Calculated results with some random noise added

wurtzite AlN, nearest-neighbour pair of a vacancy left by a missing N atom and substitutional B on the Al site / approximate HSE06 (remark: B_Al–v_N(-3) can rearrange into a lower defect; B_Al–v_N can rearrange into a lower defect) / stabilization energy of the pair in B_Al(0) + v_N(-2) + e⁻ → B_Al–v_N(-3) 0.41 eV
bixbyite In2O3, single O vacancy and Zr occupying one In site side by side / approximate HSE06 / ε(+3/+2) referenced to the valence band edge 2.55 eV
bixbyite Y2O3, oxygen vacancy / approximate HSE06 (remark: at or just beyond a band edge in HSE06) / E(-1/-2) − E_VBM 6.11 eV
Hf0.5Zr0.5O2 in hafnia's polar orthorhombic form, with Hf and Zr in alternate (001) planes, Ta at a site normally held by Hf paired with Sr substituting for Hf at nearest-neighbour distance / approximate HSE06 (remark: the host may rearrange around Sr_Hf–Ta_Hf(+1)) / binding energy of the pair in charge state +1 0.6 eV
InGaZnO4 (P2/m), Al on Zn's site next to interstitial H, an ordered alloy / approximate HSE06 / binding energy, neutral complex from neutral partners -0.42 eV
α-Al2O3, C on O's site next to Cl on O's site / approximate HSE06 (remark: the host may rearrange around C_O–Cl_O(+3)) / binding energy (attraction positive) for C_O(+2) + Cl_O(+1) → C_O–Cl_O(+3) -0.17 eV
4H-SiC, B-on-C substitution as a nearest neighbour of Ge substituting for Si / approximate HSE06 / binding energy, neutral complex from neutral partners -0.27 eV
Cu (Fm-3m), Si migration by the vacancy mechanism, fcc, on Cu's site, paired with a vacancy of Cu / approximate r2SCAN / activation energy for migration (in all three dimensions) 0.66 eV
diamond, extra, interstitial hydrogen atom beside a missing carbon atom / approximate HSE06 / neutral complex dissociation energy 5.86 eV
cubic GaAs, Cu on Ga's site next to Te on As's site / approximate HSE06 / binding energy (attraction positive) for Cu_Ga(-1) + Te_As(+1) → Cu_Ga–Te_As(0) 0.34 eV
2H-WSe2, Ta on W's site next to a vacancy of W / approximate HSE06 / stabilization energy of the pair in Ta_W(-1) + v_W(0) + h⁺ → Ta_W–v_W(0) 0.54 eV
diamond cubic Si (Fd-3m), Se on the Si site paired with an O atom at an interstitial site / approximate HSE06 / energy of the +2/+1 transition above the valence band top 0.74 eV
rutile SnO2 (P42/mnm), N on O's site next to Sb on Sn's site / approximate HSE06 / equilibrium binding energy at the conduction band's bottom 0.68 eV
β-Si3N4, B on Si's site next to P on Si's site / approximate HSE06 / binding energy of the neutral pair 4.05 eV
monoclinic ZrO2, complex of substitutional Mg on the Zr site and Sc on the Zr sublattice at nearest-neighbour separation / approximate HSE06 (remark: the host may rearrange around Mg_Zr–Sc_Zr(0); the host may rearrange around Mg_Zr(+1)) / fixed-charge binding energy for Mg_Zr(+1) + Sc_Zr(-1) → Mg_Zr–Sc_Zr(0) 1.01 eV
La2O3, Ni atom at an interstitial site carrying total charge +2, hexagonal, unpaired electrons: 2 / approximate r2SCAN (remark: The lowest form's or the saddle's largest moves, in the smaller cell and then in HSE06, add up to over 0.8 Å, so HSE06's value is less sure) / migration barrier (within the (0 0 1) plane) 1.24 eV
wurtzite GaN (P63mc), As on N's site next to In on Ga's site / approximate HSE06 / transition level above valence band (+1/0) 0.54 eV
zinc-blende ZnS, vacancy of S next to interstitial H / approximate HSE06 / defect-pair binding energy for v_S(0) + H_i(+1) → v_S–H_i(+1) 2.45 eV
monoclinic Ga2O3, H_i-O_i pair / approximate HSE06 (remark: the host may rearrange around H_i–O_i(0)) / neutral-state association energy 1.27 eV
InP (F-43m), magnesium migration by the vacancy mechanism, zinc-blende, on In's site, paired with a vacancy of In, charge -4 / approximate r2SCAN (remark: The guest and the vacancy have formal charges of one sign, so they may repel, and be kept together only by the definition; In r2SCAN a form with the empty site further from the guest, or the host further rearranged, lies up to 0.2 eV below the lowest compact form) / diffusion barrier (in all three dimensions) 1.34 eV
alpha-quartz SiO2 (P3221), S on O's site next to interstitial O / approximate HSE06 / depth of the 0/-2 level below the CBM 2.25 eV
HfO2 (Pca21), single Ta atom replacing Hf and Sc at a site normally held by Hf side by side / approximate HSE06 (remark: some electrons of Sc_Hf–Ta_Hf(-6) may be the host's own; Sc_Hf–Ta_Hf(-6) may not be converged; some electrons of Sc_Hf–Ta_Hf(-8) may be the host's own; Sc_Hf–Ta_Hf(-8) may not be converged) / energy of the -6/-8 transition above the valence band top 5.67 eV
rhombohedral LaAlO3, F_O substitutional defect in the first coordination shell of the Ca-on-La substitution / approximate HSE06 / binding energy with the Fermi level at mid-gap 0.37 eV
InGaAs<sub>2</sub> (P-4m2, No. 115), vanadium hopping between interstitial positions, ordered zinc-blende, charge state +2, unpaired electrons: 3 / approximate DFT (r2SCAN) / E<sub>m</sub> in the (0 0 1) plane 1.32 eV
α-quartz GeO2 (P3121), N_O-N_O complex / approximate HSE06 / fixed-charge binding energy for N_O(0) + N_O(+1) → N_O–N_O(+1) 3.13 eV
YOF, In_int [+1], rhombohedral / approximate r2SCAN / rate-limiting migration barrier (within the (0 0 1) plane) 1.72 eV
Co (P63/mmc), Pt on Co moving with a neighbouring V_Co, hcp / approximate r2SCAN / rate-limiting migration barrier (in all three dimensions) 0.85 eV
molybdenite (MoS2) (P63/mmc), vacancy of S next to a vacancy of S / approximate HSE06 (remark: v_S–v_S(-3) has its parts in two layers; v_S–v_S(-4) has its parts in two layers; v_S–v_S(-4) may not be converged; at or just beyond a band edge in HSE06) / -3/-4 level relative to the VBM 1.11 eV
zinc-blende CdTe (F-43m), P_Te substitutional defect and Ga substituting for Cd on neighbouring sites / approximate HSE06 / binding energy (positive if they attract) (Ga_Cd(+1) + P_Te(-1) → Ga_Cd–P_Te(0)) 0.63 eV
ZrSiO4, S on O moving with a neighbouring V_O in the +2 charge state, zircon-type / approximate r2SCAN / migration enthalpy (in all three dimensions) 2.76 eV
sinoite (Si2N2O), interstitial H next to interstitial H / approximate HSE06 / complex binding energy for total charge +2 -0.7 eV
cuprite Cu2O, complex of Mg substituting for Cu and a vacancy on the Cu site / approximate HSE06 (remark: the host may rearrange around v_Cu(0)) / neutral binding energy 3.78 eV